Estimates, from a fitted model

# ML-estimated energy gap [electron volts]; ML-estimated temperature of fusion [kelvin]; ML-estimated bulk modulus [gigapascals]
Mo2S4Sc = 0.57 1742 110
S3Ti0.48Zr0.52 = 1.40 1406 47
C3O4P5Cl4 = 4.13 421 9
Cs3PW2.4Te0.6O13 = 3.33 1200 58
H2KLa2O4Rb = 4.73 1327 46
SrMg2AlN3 = 3.33 1699 110
AsBCu4O13Se3 = 2.86 956 50
Ba5Bi17O43P5 = 3.07 1343 62
AsLi3Pb2 = 0.32 803 36
AgCl0.8F0.2 = 3.01 694 46
Cs2Se3Si = 2.87 926 14
ZnS0.3Se0.7 (F-43m) = 2.83 1752 68
Ga1.95Ag0.23Se2.77 = 2.02 1241 42
AsEuLi2S4 = 2.03 1110 41
SrGeN2 = 3.36 1807 120
TlLiHfS3 = 1.87 1284 41
RbAuF3 = 1.89 855 35
Cs0.09K2.91NdBr6 = 4.82 920 14
Al0.9Hg0.1Sb0.9Te0.1 = 1.33 1111 54
As2K2S3Se (C2/c, No. 15) = 1.97 705 16
La0.9Sc0.1H3 = 1.95 1282 68
P2S7Ti (Fddd, No. 70) = 1.52 732 13
Ca2O15Si3V2 = 2.91 1390 90
Cu2ZnSn0.75Ge0.25Se4 = 1.06 1111 62